Surrogate-model predictions

compound, functional, remark, ideal work of separation [J/m²]
Fe(110) deposited on HfN(001), ML-estimated r²SCAN+rVV10, "this method has passed no lab check, and failed one on pairs that react", 3.14
MnAl(001)/ZrN(100), ML-estimated r²SCAN+rVV10, -, 2.46
V₃S(100)/MgSb₂O₆(100), ML-estimated r²SCAN+rVV10, this method failed a lab check: work of separation, 4.08
Pd(111)/Ba₄As₂O(001), ML-estimated r²SCAN+rVV10, this method failed a lab check: work of separation, 1.77